# Surrogate-model predictions for materials that may not exist (not calculations)

With ML-r²SCAN with HSE06 band edges, we obtain for lanthanum replacing calcium (La(Ca)) in FeCaGaS₃ (Cm) (remark: further charges may be stable) a charge-state transition level (+/0) under the CBM of 0.3 eV. Calculations on bromine replacing selenium (Br(Se)) in SnSe₂ (P3̄m1) with ML-r²SCAN+rVV10 with HSE06 band edges (remark: further charges may be stable) yield a charge-state transition level (+/0) under the CBM of 0.0 eV. With ML-r²SCAN with HSE06 band edges, we obtain for F on S's site in GaAlS3 (P321) (remark: further charges may be stable) a charge-state transition level (+/0) under the CBM of 1.0 eV. Calculations on Se on As's site in Ba2MgAs2 (Cmc21) with ML-HSE06 (remark: further charges may be stable) yield a charge-state transition level (+/0) under the CBM of 0.0 eV. With ML-r²SCAN+rVV10 with HSE06 band edges, we obtain for S on Dy's site in DyLaS3 (Pm) (remark: further charges may be stable; 4f levels left out) a charge-state transition level (+/0) under the CBM of 1.0 eV. With ML-r²SCAN with HSE06 band edges, we obtain for chromium replacing aluminum (Cr(Al)) in Al₂O₃ (C2/m) (remark: further charges may be stable) a charge-state transition level (+/0) under the CBM of 5.3 eV. Calculations on the phosphorus self-interstitial (Pᵢ) in MgSiP₂ (I4̄2d) with ML-HSE06 (remark: further charges may be stable) yield a charge-state transition level (+/0) under the CBM of 1.0 eV. With ML-r²SCAN with HSE06 band edges, we obtain for vanadium replacing cobalt in Sr₂CoO₃ (Pnma) (remark: further charges may be stable) a charge-state transition level (+/0) under the CBM of 1.0 eV. Calculations on Co on Sr's site in SrAu2O4 (I41/a) with ML-r²SCAN with HSE06 band edges (remark: further charges may be stable) yield a charge-state transition level (+/0) under the CBM of 2.6 eV. Calculations on nitrogen replacing oxygen (N(O)) in LiNb₃O₈ (Cmcm) with ML-HSE06 (remark: further charges may be stable) yield a charge-state transition level (+/0) under the CBM of 3.2 eV. Calculations on barium replacing potassium (Ba(K)) in K₂MgH₄ (I4/mmm) with ML-HSE06 (remark: further charges may be stable) yield a charge-state transition level (+/0) under the CBM of 0.3 eV. With ML-HSE06, we obtain for an interstitial hydrogen atom (Hᵢ) in BiInS₃ (Pnma) (remark: further charges may be stable) a charge-state transition level (+/0) under the CBM of 0.0 eV.